These calculated values have been blurred a little, so none is exact

Q: What does approximate hybrid DFT (HSE06) give for interstitial H diffusion in diamond-cubic silicon (-1 charge state)?
A: The E_m (3D) is 0.38 eV.

Task: estimate the approximate hybrid DFT (HSE06) result for a pair made of Si-site As and C-site S in 4H-silicon carbide.
Answer: ε(+2/+3) − E_v 1.53 eV

Q: What does approximate hybrid DFT (HSE06) give for a pair made of N-site P and interstitial Be in α-gallium nitride (remark: the host may rearrange around P_N–Be_i(0))?
A: The pairing energy (positive if bound) for P_N[0] + Beᵢ[+2] + 2 e⁻ ⇌ (P_N-Beᵢ)[0] is 0.12 eV.

Q: What does approximate hybrid DFT (HSE06) give for Si-site Ge in α-quartz silica (space group #154)?
A: The ε(−1/0) − E_v is 7 eV.